crystal  symmetry  system  method  remark  result
Sn2Ru3Ti2  R3m, rhombohedral  neutral Sn vacancy (V_Sn), tin-rich environment  ML-r2SCAN  -  formation energy 3.18 eV
non-crystalline Bi$_{0.77}$Ge$_{0.23}$O$_{1.61}$  -  -  ML-r²SCAN+rVV10  a learned potential made the glass  density 7.72 g/cm³